Estimated by a model fitted to DFT

Crystal  Method  Remark  Work of separation [J/m^2]
Fm-3m Au(100) on Fddd Ag2SeO4(001)  estimated r²SCAN+rVV10  this method failed a lab check: work of separation  1.03